Machine-learning estimates, not calculations

baddeleyite (zirconium oxide), defect pair of indium replacing zirconium and aluminum replacing zirconium / estimated HSE06 hybrid DFT (remark: shallow levels aren't counted) / transition level above valence band (0/-2) 1.51 eV